Predictions of a model fitted to DFT for real and hypothetical materials (not calculations)

ML-r²SCAN run on Ag3F14Hf2 (P-1, #2) (remark: without LO-TO splitting) finished: highest zone-center phonon frequency = 621 cm-1
ML-r²SCAN run on CaCsF3 (Pm-3m, #221) (remark: without LO-TO splitting) finished: highest zone-center phonon frequency = 363 cm-1
ML-r2SCAN+rVV10 run on Ba5HgSe6 (C2/m, #12) (remark: without LO-TO splitting) finished: highest zone-center phonon frequency = 152 cm-1
ML-r²SCAN run on CsNdO12P4 (P2_1/c, #14) (remark: without LO-TO splitting) finished: highest zone-center phonon frequency = 1327 cm-1
ML-r²SCAN run on Nb2O14Sc3Y3 (C2/c, #15) (remark: without LO-TO splitting) finished: highest zone-center phonon frequency = 825 cm-1
ML-r²SCAN run on B2LuO6Y (C2/m, #12) (remark: without LO-TO splitting) finished: highest zone-center phonon frequency = 1280 cm-1
ML-r2SCAN+U run on Be18CrGa3O24 (P-31m, #162) (remark: without LO-TO splitting) finished: highest zone-center phonon frequency = 983 cm-1
ML-r²SCAN run on GaF3 (Cmcm) (remark: without LO-TO splitting) finished: highest zone-center phonon frequency = 664 cm-1